compound; symmetry; method; result
MoAuMg2; P4/mmm; ML-r2SCAN, quasi-harmonic to first order; average linear CTE at 300 K (r2SCAN) 13.0 ppm/K
Ba2Ag2Te3; C2/m, No. 12; ML-r2SCAN+rVV10, quasi-harmonic to first order; average linear CTE at 300 K (r2SCAN) 17.2 ppm/K
YInBi2; P21/m, No. 11; ML-r2SCAN+rVV10, quasi-harmonic to first order; average linear CTE at 300 K (r2SCAN) 15.4 ppm/K
SrMg8Cu2TeO15; C2/c, No. 15; ML-r2SCAN; direction-averaged coefficient of linear thermal expansion (CLTE) at 300 K 9.7 ppm/K
ScFeN2; P42/nmc, No. 137; ML-r2SCAN, quasi-harmonic to first order; average linear CTE at 300 K (r2SCAN) 5.7 ppm/K
B4C (boron carbide); Cm, No. 8; ML-r2SCAN; direction-averaged coefficient of linear thermal expansion (CLTE) at 300 K 2.4 ppm/K
LiZn3Ga; Cmcm, No. 63; ML-r2SCAN, quasi-harmonic to first order; average linear CTE at 300 K (r2SCAN) 24.5 ppm/K
Ti6C2Ni5; C2/m, No. 12; ML-r2SCAN, quasi-harmonic to first order; average linear CTE at 300 K (r2SCAN) 8.6 ppm/K
FrIn2As4IrIO12; P21/c, No. 14; ML-r2SCAN; direction-averaged coefficient of linear thermal expansion (CLTE) at 300 K 10.0 ppm/K
Y12Ni6Sn23Rh21; C2/c, No. 15; ML-r2SCAN; direction-averaged coefficient of linear thermal expansion (CLTE) at 300 K 10.7 ppm/K
Be19SiN10S2; I4/m, No. 87; ML-r2SCAN, quasi-harmonic to first order; average linear CTE at 300 K (r2SCAN) 8.3 ppm/K
Hf2In2N; P63/mmc, No. 194; ML-r2SCAN; direction-averaged coefficient of linear thermal expansion (CLTE) at 300 K 9.2 ppm/K